Output of a DFT surrogate (not calculations).

Task: estimate the ML-r²SCAN+rVV10 result for a K(110) coating on MoC(10−10) (remark: this method failed a lab check).
Answer: interfacial work of separation 1.38 J/m²

Q: What does ML-DFT (r2SCAN) give for Ta2Cr6Co15Ir5 in I4/mmm, No. 139?
A: The heat of formation is -0.02 eV atom⁻¹.

Q: What does ML-r²SCAN with HSE06 band edges give for YIr on BAs(110) (remark: this method failed a lab check)?
A: The ΦBn is 1.44 eV.

Q: What does ML-HSE06 + spin-orbit coupling give for the In0.25Ga0.75P/Si0.125Ge0.875 interface, coherently strained to (001)-oriented GaAs (remark: this method failed a lab check)?
A: The hole barrier from the first layer into the second layer is -0.83 eV.

Q: What does ML-r²SCAN+rVV10 give for a VTe2 contact to 1L HfSe2?
A: The ideal work of separation (unrelaxed) is 0.27 J/m².

Task: estimate the ML-hybrid DFT (HSE06) result for EuVF6 in R-3, No. 148.
Answer: predicted band gap Eg 1.43 eV

Q: What does ML-r²SCANh give for CdAl2PbN4 in I-4, No. 82?
A: The predicted band gap Eg is 1.63 eV.

Task: estimate the ML-DFT (r2SCAN) result for Ca3Ti2Si(BO3)6 in P-1, No. 2.
Answer: r2SCAN high-frequency relative permittivity 3.55